Properties predicted by machine learning for possibly hypothetical materials.

Crystal & Space group & Case & Method & Swap energy ΔE$_{swap}$ for two nearby atoms [eV] \\
\hline
tetragonal CuSeS$_2$O$_2$ & I-42m, #121 & Cu–Se antisite pair, charge: 0 & ML-DFT-r2SCAN & 1.74 \\
TiIn3Cu6Ni6Mo7 & C2 & In and Cu on each other's sites, charge: 0 & ML-DFT-r2SCAN & 0.54 \\
orthorhombic Sn$_9$Se$_2$ & Cmc2$_1$, #36 & Sn–Se antisite pair, charge: 0 & ML-DFT-r2SCAN & 0.58 \\
monoclinic Gd$_2$SnO$_5$ & P2$_1$/c, #14 & Gd–Sn antisite pair, charge: 0 & ML-DFT-r2SCAN & 1.73 \\
cubic Ca$_2$AuAs & Fm-3m, #225 & Au–As antisite pair, charge: 0 & ML-DFT-r2SCAN & 1.20 \\
cubic Ru$_3$PtN & Pm-3m, #221 & Ru–Pt antisite pair, charge: 0 & ML-DFT-r2SCAN & 0.82 \\
ThCu4Cd & F-43m & Cu and Cd on each other's sites, charge: 0 & ML-DFT-r2SCAN & 0.62 \\
rhombohedral Mn$_5$Pt$_8$ & R3m, #160 & Pt–Mn antisite pair, charge: 0 & ML-DFT-r2SCAN & 0.26 \\
Pm7Th14Nb7Rh8 & P-3 & Pm and Th on each other's sites, charge: 0 & ML-DFT-r2SCAN & -0.17 \\
tetragonal CaZrN$_2$ & I4$_1$/amd, #141 & Ca–Zr antisite pair, charge: 0 & ML-DFT-r2SCAN & 0.51 \\
tetragonal Pd$_4$Pt$_4$Au & I4/mmm, #139 & Au–Pt antisite pair, charge: 0 & ML-DFT-r2SCAN & 0.00 \\
double perovskite Gd$_2$ZnTiO$_6$ & - & Gd–Ti antisite pair, charge: 0 & ML-DFT-r2SCAN & 2.29 \\